Machine-learning estimates, not calculations

{"formula": "film of Co2Si (001) on cubic GaN (110)", "xc": "ML-r²SCAN+rVV10", "remark": "this method failed a lab check: work of separation", "work of separation [J/m²]": 2.04}